Predictions of a model fitted to DFT for known or invented materials (not first-principles results)

In3Sr2LiO6 (Fmmm)
functional: ML-r2SCAN shifted to the HSE06 gap
birefringence at 589 nm: 0.233

Ga3P6N13 (R3m)
functional: ML-r²SCAN
electron polaron binding: 126 meV

Bi6NbO12 (R-3)
functional: ML-r²SCAN
reflectance (450 nm): 18.6 %

In4Mg4Sb (I4/mmm)
functional: ML-r²SCAN
reflectance (633 nm): 81.0 %

GePt3Se8 (R-3m), T = 300 K
functional: ML-r2SCAN+rVV10
four phonon percent of heat carrying phonons scattering: 3.90

FeCuLi2O4 (P2/m), T = 300 K
functional: ML-r2SCAN+U
lattice thermal conductivity in 100 nm grains: 6.6 W/(m K)

AlSiP3 (Pnma), Ge substituting for P (Ge(P)), under the most favorable growth conditions for the defect
functional: ML-r2SCAN with HSE06 band edges
remark: further charges may be stable
formation energy with Fermi level at valence band top (charge -1): 1.54 eV

Ga6GdPrSi (P-62m)
functional: ML-r²SCAN
plasmonic quality −ε1/ε2 at 633 nm: 0.26

ZrTaSiLuO8 (I-4m2)
functional: ML-DD-r2SCANH with spin-orbit coupling
excess of the least direct gap over the band gap by DD-r2SCANH: 0.097 eV

NiCo7Hf5As (R-3m)
functional: ML-r²SCAN
rms Fermi velocity: 2.17 ×10⁵ m/s

MnLa2Mg (Fm-3m)
functional: ML-r²SCAN
lowest plasmon: 10.6 eV

Ag2Zr2P2N (C2/m)
functional: ML-r²SCAN
rms Fermi velocity: 5.12 ×10⁵ m/s

In2Li2K2SiS7 (I-4)
functional: ML-r2SCAN+rVV10
hole density of states mass: 3.31 m_e

Y2CTe2 (P-3m1)
functional: ML-r2SCAN+rVV10
colour CIELAB (L*): 63.8

HfPt2Zn (Fm-3m)
functional: ML-r²SCAN
transverse sound speed: 1.22 km/s

Zr12Sc4CoNiN4 (I-4)
functional: ML-r²SCAN
cohesive energy: 5.99 eV/atom

C7H14As4O5S (P1)
functional: ML-r2SCAN+rVV10
hole density of states mass: 7.8 m_e

SnPdTi2 (P21/m)
functional: ML-r²SCAN
least unscreened plasma energy over polarisations: 2.32 eV

PtRhSc2 (P4/mmm)
functional: ML-r²SCAN
permittivity at 633 nm (ε1): -6.1

V3Tl2RbF12 (R-3m)
functional: ML-r2SCAN+U shifted to the HSE06 gap
onset of direct absorption at 1 per μm: 3.61 eV

Li8CeSc3Ga3O15 (P21)
functional: ML-r²SCAN
electronic polarisability: 35.6 Å³ per formula unit

PdIn3CsF12 (I-4)
functional: ML-r²SCAN
Young's modulus: 50 GPa

Sr12HfO20 (I4/mmm)
functional: ML-r²SCAN
cohesive energy: 5.07 eV/atom

TiRbCsTe2S (C2/m)
functional: ML-r2SCAN + SOC
r2SCAN gap with the coupling: 1.09 eV